Rough figures, taken from calculations and perturbed at random

[approximate HSE06] zinc-blende GaAs in F-43m, B on Ga's site next to Cu on Ga's site: acceptor level (0/1−) below E_c = 1.25 eV
[approximate HSE06] ordered Hf0.5Zr0.5O2 in Pc, Ga_Hf–Ti_Hf pair, ordered mixed crystal: triple acceptor level (2−/3−) above E_v = 5.2 eV
[approximate HSE06] beta-trisilicon tetranitride, V_N–V_Si pair (remark: v_Si can rearrange into a lower defect): binding energy E_b (positive means attraction) for neutral defects = 5.22 eV
[approximate HSE06] 2H-molybdenum(IV) sulfide, C_S–V_Mo pair (remark: C_S–v_Mo can rearrange into a lower defect): binding energy E_b (positive means attraction) for (C_S–V_Mo) (q = 0) formed from C_S (q = 0) + V_Mo (q = 0) = 2.63 eV
[approximate HSE06] wurtzite gallium(III) nitride in P63mc, Fe_Ga–P_N pair: binding energy E_b (positive means attraction) for (Fe_Ga–P_N) (q = +1) formed from Fe_Ga (q = 0) + P_N (q = +1) = 0.87 eV
[approximate HSE06] zinc-blende gallium(III) antimonide, Te_Sb–V_Ga pair: acceptor level (0/1−) above E_v = -0.14 eV
[approximate HSE06] monoclinic HfO2 in P21/c, La on Hf's site next to Ta on Hf's site: binding energy E_b (positive means attraction) for Fermi level in the middle of the gap = 0.49 eV
[approximate HSE06] sinoite (disilicon dinitride oxide), C_N–P_Si pair: binding energy E_b (positive means attraction) for (C_N–P_Si) (q = -2) formed from C_N (q = -1) + P_Si (q = -1) = -0.3 eV
[approximate HSE06] cubic Y2O3 in Ia-3, Ca on Y's site next to Si on Y's site: binding energy E_b (positive means attraction) for Fermi level in the middle of the gap = 0.63 eV
[approximate HSE06] cubic diamond (carbon), As_C–H_i pair (remark: As_C–H_i(+2) is lower with its parts further apart): binding energy E_b (positive means attraction) for Fermi level at the valence band maximum = -1.22 eV
[approximate r2SCAN] BN (boron nitride) in P63/mmc, diffusion of interstitial vanadium, hexagonal, +2 charge state, unpaired electrons: 3: migration barrier in the (0 0 1) plane = 1.35 eV
[approximate r2SCAN] GeO2 in P42/mnm, C migration by the interstitial mechanism, rutile, charge +2: 3D migration energy barrier E_m = 2.98 eV